Estimates for ideal, clean interfaces

ML-estimated r2SCAN+rVV10 predicts that ZrN(100) on Rb2O(111) (remark: this method failed a lab check: work of separation) has a separation work of 0.4 J/m2.
ML-estimated r2SCAN+rVV10 predicts that TiW(100) [bcc (100)] on Ti8C5(01-12) has a separation work of 4.7 J/m2.
ML-estimated r2SCAN+rVV10 gives TiSi2(010) [Cmcm] on Pm(0001) a separation work of 3.1 J/m2.
ML-estimated r2SCAN+rVV10 gives LaCu2(10-10) on ScAlN2(110) [wurtzite (10-10)] (remark: this method failed a lab check: work of separation) a separation work of 1.9 J/m2.